{"formula": "Fm3̄m HoTe(100) contact to Fm3̄m CaSe(100)", "xc": "ML-r2SCAN+rVV10 with HSE06 band edges", "remark": "this method failed a lab check; 4f levels left out", "E_c − E_F at the interface [eV]": 0.47}
{"formula": "Pnnm CuSe₂(001) contact to Fddd SrN₆(001)", "xc": "ML-r2SCAN+rVV10 with HSE06 band edges", "remark": "this method failed a lab check", "E_c − E_F at the interface [eV]": 2.63}
{"formula": "Fm3̄m Pd(111) contact to F4̄3m ScNiBi(100)", "xc": "ML-r2SCAN+rVV10 with HSE06 band edges", "remark": "this method failed a lab check", "E_c − E_F at the interface [eV]": 0.27}
{"formula": "Im3̄m K(111) contact to P2₁/c Mg₃P₂O₈(011)", "xc": "ML-r2SCAN+rVV10 with HSE06 band edges", "remark": "this method failed a lab check", "E_c − E_F at the interface [eV]": 1.12}
{"formula": "Pm3̄m ScAl₃(111) contact to I4/mmm Ca₄Sb₂O(001)", "xc": "ML-r2SCAN+rVV10 with HSE06 band edges", "remark": "this method failed a lab check", "E_c − E_F at the interface [eV]": 0.46}
{"formula": "Fd3̄m ZrMo₂(111) contact to R3̄m TlBiTe₂(0001)", "xc": "ML-r2SCAN+rVV10 with HSE06 band edges", "remark": "this method failed a lab check", "E_c − E_F at the interface [eV]": -0.38}
{"formula": "P6₃/mmc Zr₂InN(101̄0) contact to P2₁3 OsSi(100)", "xc": "ML-r2SCAN+rVV10 with HSE06 band edges", "remark": "this method failed a lab check", "E_c − E_F at the interface [eV]": 0.70}
{"formula": "P6̄m2 MoP(101̄0) contact to P2₁/c Ba₂TiO₄(001), coincidence cell 2", "xc": "ML-r2SCAN+rVV10 with HSE06 band edges", "remark": "this method failed a lab check", "E_c − E_F at the interface [eV]": 3.53}
{"formula": "P6̄m2 WC(101̄0) contact to Fm3̄m SrSe(100)", "xc": "ML-r2SCAN+rVV10 with HSE06 band edges", "remark": "this method failed a lab check", "E_c − E_F at the interface [eV]": 1.77}
{"formula": "Pnma PdGe(101) on Pnma GdAlO3(100)", "xc": "ML-r2SCAN+rVV10 with HSE06 band edges", "remark": "this method failed a lab check; 4f levels left out", "E_c − E_F at the interface [eV]": 3.13}
{"formula": "Pm-3m CuAu3(100) on Pbcn MgTe2O5(010)", "xc": "ML-r2SCAN+rVV10 with HSE06 band edges", "remark": "this method failed a lab check", "E_c − E_F at the interface [eV]": 1.51}
{"formula": "Fm3̄m CoSi₂(110) contact to P3₁21 BiPO₄(101̄0)", "xc": "ML-r2SCAN+rVV10 with HSE06 band edges", "remark": "this method failed a lab check", "E_c − E_F at the interface [eV]": 1.93}